Surrogate-model predictions

1. o-HfO2 (Pca21), Cd–Ta complex (Cd_Hf–Ta_Hf): ML-predicted HSE06 (remark: shallow levels aren't counted) transition level above valence band (+2/+1) 0.37 eV
2. 3C-SiC, As–Ti complex (As_C–Ti_C): ML-HSE06 (remark: shallow levels aren't counted) transition level above valence band (+3/+2) 0.22 eV